Output of a DFT surrogate for materials that may not exist (not first-principles results):

With ML-r2SCAN with HSE06 band edges, we obtain for the Nb3In–ZnSe (110) interface (remark: this method failed a lab check) an electron barrier of 0.9 eV.
Calculations on Y2Sn3Pt16Pb3 (P4/mmm) with ML-DFT-r2SCAN yield a shear modulus of 51 GPa.
With ML-r2SCAN+rVV10, we obtain for amorphous Nb40W26La18Mg16 oxide (remark: a learned potential made the glass) a density of 5.2 g/cm³.
With ML-DFT-HSE06, we obtain for amorphous MgSiScOx (Mg:Si:Sc = 56:26:18) (remark: a learned potential made the glass) an estimated gap with tail states of 5.2 eV.
Calculations on NaCuSi6As6 (P2/m) with ML-r2SCANh yield an electronic permittivity of 8.
With ML-r2SCAN with HSE06 band edges, we obtain for a niobium interstitial in Nb4GdTb3O16 (Cmc2_1) (in the growth that favours it most) (remark: further charges may be stable) a formation energy with Fermi level in mid gap of -0.4 eV.
Calculations on amorphous N at 2.869 g/cm³ with ML-r2SCAN+rVV10 (remark: a learned potential made the glass) yield a formation energy of 0.0 eV/atom.
Calculations on the (201) surface of SrZr2O5 (Cmcm) with ML-RPBE yield an adsorption energy of H by RPBE of 1.1 eV.
Calculations on TcTa2K3O8F(010) surface (Cmcm) with ML-DFT-r2SCAN yield a surface energy of 0.6 J/m2.
With ML-r2SCAN with HSE06 band edges, we obtain for a hydrogen interstitial in RhO(OH) (rhodium oxyhydroxide) (Pmn2_1) (remark: further charges may be stable) a transition level above valence band (+1/0) of 2.2 eV.
Calculations on interstitial Cl in Gd6Mg2RuICl13 (Pm) with ML-r2SCAN+rVV10 with HSE06 band edges (remark: further charges may be stable) yield a transition level above valence band (0/-1) of 0.5 eV.
With ML-r2SCAN+rVV10 with HSE06 band edges, we obtain for a vacancy on the calcium sublattice in Ca3SbBr3 (Pm-3m) (in the growth that favours it most) (remark: further charges may be stable) a formation energy with Fermi level in mid gap of 1.3 eV.
Calculations on amorphous Ge–Sb–Te (46 at.% Ge, 9 at.% Sb and 45 at.% Te) with ML-r2SCAN+D3 (remark: a learned potential made the glass) yield a formation energy of 0.1 eV/atom.
Calculations on Au2RuNi(111) surface (P4/mmm) with ML-RPBE yield an adsorption energy of CO by RPBE of -1.5 eV.
With an ML model of the study of a defect (r2SCAN, against HSE06's band edges), we obtain for a substitutional arsenic impurity at the bismuth site in Bi2Ba2O5 (P2_1/c) (remark: further charges may be stable) a defect's formation energy in mid-gap, under the growth that favours it of 0.9 eV.
With ML-DFT-r2SCAN, we obtain for Pt3Y on amorphous SiO2 (remark: a learned potential made the glass) a unrelaxed work of separation of 1.2 J/m².
With ML-RPBE, we obtain for Pt3ScGe2(11-3) surface (C2/m) an adsorption energy of OH by RPBE of -0.7 eV.
Calculations on monoclinic GaTe (20-1) with an orthorhombic IrSi (011) overlayer with ML-r2SCAN+rVV10 (remark: this method failed a lab check) yield a work of separation of 0.5 J/m².
Calculations on a cubic NbN (100)/trigonal Mg4Ta2O9 (0001) Schottky contact with ML-r2SCAN+rVV10 with HSE06 band edges (remark: this method failed a lab check) yield an electron barrier of 1.5 eV.
Calculations on ML GaS/Mg (0001) with ML-r2SCAN+rVV10 yield a unrelaxed work of separation of 0.2 J/m².
With ML-r2SCAN+U+rVV10, we obtain for Au4YLa3S3O9 (Pc) an estimated band gap of 1.5 eV.
Calculations on Tl2ZnI4 (Pnma) with ML-r2SCAN and r2SCAN+rVV10 yield a static permittivity of 15.
Calculations on Se on Sb's site in Zn2Sb2O7 (Imma) with ML-r2SCAN with HSE06 band edges (remark: further charges may be stable) yield a transition level above valence band (+1/0) of 2.2 eV.
Calculations on cubic CaO (100) with a tetragonal AgInS2 (110) overlayer with ML-r2SCAN+rVV10 (remark: this method failed a lab check) yield a work of separation of 0.6 J/m².
Calculations on ε-GaSe (0001) with a cubic GaSb (111)A overlayer with ML-r2SCAN+rVV10 (remark: this method failed a lab check) yield a work of separation of 0.3 J/m².
With ML-r2SCAN+rVV10, we obtain for Pd5Mg5Sb (P3m1) a bulk modulus of 98 GPa.
With ML-DFT-r2SCAN, we obtain for AuIr2Ni4Cu2N3 (Cm) a plasma frequency of 3.1 eV.
With ML-HSE06 + SOC, we obtain for the In0.6875Al0.125Ga0.1875As/Mg0.875Zn0.125Se heterojunction on a (001) InP0.8125Sb0.1875 substrate (remark: this method failed a lab check) an electron barrier from the first layer into the second of 1.0 eV.
With ML-r2SCANh, we obtain for ZnBeK5As3 (R-3m) an electronic permittivity of 4.4.
With an ML model of the study of adsorption in HSE06 (starting from r2SCAN+rVV10's structures), we obtain for the (11-1) surface of In4SiGeSe2 (Cm) an adsorption energy of H by HSE06 of 0.0 eV.
Calculations on a vacancy on the arsenic sublattice in Be3K2SiAs4 (C222) with ML-r2SCAN+rVV10 with HSE06 band edges (remark: further charges may be stable) yield a transition level above valence band (+1/0) of 0.9 eV.
With ML-DFT-r2SCAN, we obtain for TeO3 (tellurium trioxide) (Pmma) a shear modulus of 77 GPa.